crystal, space group, method, plasma frequency [eV]
Ga4Ni3Rh, "I4/mmm, no. 139", ML-r²SCAN, 5.62